Estimates, from a fitted model

For each compound: ML-estimated fundamental band gap [eV]; ML-estimated characteristic Debye temperature [kelvins]; ML-estimated ΔH_f [eV/atom]; ML-estimated volume per atom [Å³/atom]
BiSe6IF6 is 1.9 158 -1.1 23.1
Fe4NiTl2N4 is 0.72 285 -0.04 13.65
NiRh2O4 is 1.8 367 -1.0 10.78
Ge0.05Si0.95C is 2.8 1074 -0.34 10.48
CaS0.2Se0.8 is 3.9 335 -2.3 25.4
Sr2ScTaS6 is 1.5 297 -1.9 22.3
BiFe0.97Ni0.03Se3 is 0.33 174 -0.35 24.4
Cd0.7Zn0.3S is 2.7 246 -0.8 23.4
AgTe3As0.85P0.15Pb is 0.70 146 -0.15 29.6
P2/c CrAg(AsS3)2 is 1.3 233 -0.34 20.6
PdAlBr4 is 2.7 133 -1.0 30.2
CaIr0.41Pt0.59O3 is 0.57 378 -1.9 11.35
NaNbSe2S7 is 1.7 214 -0.60 23.5
In0.02Y0.98MnAsO is 1.0 312 -2.1 17.32
Fd-3m Dy2ScSbO7 is 4.7 511 -3.3 12.54
MgCdGe2As4 is 1.1 272 -0.23 24.6